Surrogate-model predictions

| Crystal | Space group | Case | Method | Result |
|---|---|---|---|---|
| Ge | - | tellurium–arsenic defect pair (Te$_{Ge}$–As$_{Ge}$) | ML-predicted HSE06 hybrid DFT | pair binding energy (> 0 is attractive) for (As$_{Ge}$-Te$_{Ge}$)$^{+1}$ from As$_{Ge}^{+1}$ + Te$_{Ge}^{+2}$ + 2 e⁻ 0.29 eV |
| Cu$_2$O | No. 224 | gallium–aluminum defect pair (Ga$_{Cu}$–Al$_{Cu}$) | surrogate HSE06 hybrid DFT | pair binding energy (> 0 is attractive) for neutral pair from neutral constituents 0.06 eV |
| beta-Ga$_2$O$_3$ | No. 12 | silicon–molybdenum defect pair (Si$_{Ga}$–Mo$_{Ga}$) | estimated HSE06 hybrid DFT | pair binding energy (> 0 is attractive) for (Mo$_{Ga}$-Si$_{Ga}$)$^{+2}$ from Mo$_{Ga}^{+1}$ + Si$_{Ga}^{+1}$ -0.33 eV |
| monoclinic HfO$_2$ | No. 14 | titanium–beryllium defect pair (Ti$_{Hf}$–Be$_{Hf}$) | surrogate HSE06 hybrid DFT | pair binding energy (> 0 is attractive) for (Be$_{Hf}$-Ti$_{Hf}$)$^{+2}$ from Be$_{Hf}^{+1}$ + Ti$_{Hf}^{+1}$ 0.39 eV |
| anatase TiO$_2$ | No. 141 | beryllium–germanium defect pair (Be$_{i}$–Ge$_{Ti}$) | ML-predicted HSE06 hybrid DFT | pair binding energy (> 0 is attractive) for E$_F$ at midgap 0.15 eV |
| ZnO | - | sodium–hafnium defect pair (Na$_{Zn}$–Hf$_{Zn}$) | estimated HSE06 hybrid DFT | pair binding energy (> 0 is attractive) for E$_F$ at the VBM 1.06 eV |
| wurtzite BeO | - | nitrogen–cadmium defect pair (N$_{O}$–Cd$_{Be}$) | ML-HSE06 hybrid DFT | pair binding energy (> 0 is attractive) for E$_F$ at the CBM -0.89 eV |
| Si | - | interstitial vanadium atom complexed with a tin substitutional | surrogate HSE06 hybrid DFT | pair binding energy (> 0 is attractive) for neutral pair from neutral constituents 0.12 eV |